ML-r2SCAN+rVV10 with HSE06 band edges predicts that Ga(010)/rock salt-type KBr(110) has an electron barrier height of 2.41 eV.
an ML model of a dielectric-dependent hybrid with spin–orbit coupling gives the junction between β-Ga₁.₇₅Al₀.₂₅O₃ and β-Al₀.₇₅In₀.₅Ga₀.₇₅O₃ grown on β-Al₀.₂₅In₀.₅Ga₁.₂₅O₃(010) (remark: this method failed a lab check) a valence band offset (β-Al₀.₂₅Ga₁.₇₅O₃ relative to β-Al₀.₇₅In₀.₅Ga₀.₇₅O₃) of 0.06 eV.
ML-r2SCAN+rVV10 predicts that a film of PbSb₂O₆(11-20) on MgIn₉N(0001) [R-3m], fit 2 (remark: this method failed a lab check) has an ideal work of separation (W_sep) of 1.32 J/m².
ML-r2SCAN+rVV10 with HSE06 band edges gives the Os(0001)/Si₂CN₄(100) interface (remark: this method failed a lab check) an electron barrier height of 3.31 eV.
ML-r2SCAN+rVV10 with HSE06 band edges gives Mg on Si's site in Ca2SiSe4 in Pnma (remark: further charges may be stable) a (0/-) acceptor level above the valence band of 0.97 eV.
ML-DFT-r2SCAN gives crystalline TiN on amorphous ZrO2 (remark: a learned potential made the glass; this method failed a lab check) an effective gate work function φm,eff of 3.63 eV.
ML-r2SCAN+U gives Mo₁₂O₄₃Sb₆Sr₆Y₃ in Fm-3m, No. 225 an estimated electronic band gap of 1.49 eV.
ML-r2SCAN with HSE06's shift gives amorphous N85Al10La5 oxide (remark: a learned potential made the glass; this method failed a lab check) an estimated Tauc gap of 4.56 eV.
ML-r2SCAN+rVV10 gives a film of cubic ZrO₂(111) on LaBr₃(10-11), fit 2 (remark: this method failed a lab check) an ideal work of separation (W_sep) of 0.48 J/m².
ML-DFT-r2SCAN predicts that the (310) surface of Zr3TiO in Pm-3m has a workfunction of 3.37 eV.
ML-r2SCAN+rVV10 gives Np2Bi3P3Se14 in P2/m an estimated electronic band gap of 0.97 eV.
an ML model of a dielectric-dependent hybrid with spin–orbit coupling predicts that the junction between SrHfO₃ and BaGe₀.₇₅Ti₀.₂₅O₃ grown on SrHfO₃(001) (remark: this method failed a lab check) has a valence band offset (SrHfO₃ relative to BaTi₀.₂₅Ge₀.₇₅O₃) of -0.78 eV.